Output of a DFT surrogate for known or invented materials (not calculations).

formula; symmetry; functional; predicted energy gap [eV]
Ba2In2Bi2P; #12; ML-r2SCAN; 0.00
Lu2Ta3InO9; #119; ML-PBEsol; 0.00